Properties predicted by machine learning (not simulated directly)

Ag₄InTe₅ (silver indium telluride) (I-4) by ML-r²SCAN+rVV10 -> shear modulus G 6.1 GPa
Mn5Si3-type Y₅Si₃(10-10) with a monoclinic V₂O₅(001) overlayer, fit 4 by ML-r²SCAN+rVV10 (remark: this method failed a lab check) -> work of interfacial separation 4.46 J m⁻²
Pd₃Au₂In₈ intermetallic (Cmmm), (131) slab by ML-r2SCAN meta-GGA -> work function Φ 4.33 eV
PbSb3S6 (C2/m), (11-2) surface by ML-DFT (PBEsol) -> surface energy σ 0.20 J m⁻²
hexagonal Al₅C₃N(0001)/orthorhombic GeSe(100) heterojunction, fit 3 by ML-r²SCAN+rVV10 with HSE06 band edges -> valence-band offset (Al₅C₃N minus GeSe) -0.18 eV
Sr(001) bonded to NaTaO₃(001) by ML-r²SCAN+rVV10 with HSE06 band edges -> n-type Schottky barrier -0.18 eV
La5NiS4 (I4/m) by ML-r2SCAN meta-GGA -> predicted E_gap 0.00 eV
Ca₃YRh₄ intermetallic (Pm) by ML-r2SCAN meta-GGA -> E_form -0.47 eV atom⁻¹
SiO₂/HfO₂ (amorphous, dipole layer: U oxide, cation dose: 10.9×10¹⁴/cm²) by ML-r2SCAN meta-GGA (remark: a learned potential made the glass; this method failed a lab check; the HfO2 is largely crystalline) -> Vth change -0.257 V
cubic ScAuSn(110)/hexagonal Al₅C₃N(0001) heterojunction by ML-r²SCAN+rVV10 with HSE06 band edges -> valence-band offset (ScAuSn minus Al₅C₃N) 1.69 eV
non-crystalline Al₀.₇₉P₀.₁₅Ti₀.₀₆O₁.₆₈ by ML-r²SCAN+rVV10 (remark: a learned potential made the glass) -> energy of formation ΔEf -3.09 eV atom⁻¹
amorphous Si66B22Au12 oxide by ML-r²SCAN+rVV10 (remark: a learned potential made the glass) -> energy of formation ΔEf -2.69 eV atom⁻¹
GdSi on Ga2AsSb(001) by ML-r2SCAN meta-GGA -> interfacial energy γ -0.30 J m⁻²
ScSe/Ga₂AsSb(001) contact by ML-r2SCAN meta-GGA -> interfacial energy γ 0.10 J m⁻²
Na₆Ni₂Mo₁₈Se₁₃S₉ (Fm-3m) by ML-r²SCAN+rVV10 -> shear modulus G 24.5 GPa
Be₂SiS₂Cl₄ (Ibam), carbon at an interstitial site by an ML model of the study of a defect (r²SCAN+rVV10, against HSE06's band edges) (remark: further charges may be stable) -> defect formation enthalpy at mid-gap EF under the growth conditions most favourable to the defect 4.05 eV
Y6P2Sb3S (C2/m) by ML-r²SCAN+rVV10 -> E_form -1.70 eV atom⁻¹
Fm-3m Cu(110) on Pa-3 PtAs2(110), fit 2 by ML-r²SCAN+rVV10 (remark: this method failed a lab check) -> work of interfacial separation 2.47 J m⁻²
Cr₂In₃As₅Se₁₄ (P1) by ML-evGW0 -> predicted E_gap 1.18 eV
Rb₂NaAlO₃ (rubidium sodium aluminum oxide) (P-1) by ML-HSE06 hybrid DFT -> predicted E_gap 4.45 eV
K(110) bonded to WB(110) by ML-r²SCAN+rVV10 (remark: this method failed a lab check) -> work of separation (WoS) 1.17 J m⁻²
1L-h-BN in contact with Tl(0001) by ML-r²SCAN+rVV10 -> work of separation without relaxation 0.28 J m⁻²
hexagonal AcCl₃(10-10) with a fcc Au(111) overlayer by ML-r²SCAN+rVV10 (remark: this method failed a lab check) -> work of interfacial separation 0.35 J m⁻²
La₃Tl₃Sb₂PdS₁₀ (P2₁) by ML-r²SCAN+rVV10 -> electron effective mass 1.07 m_e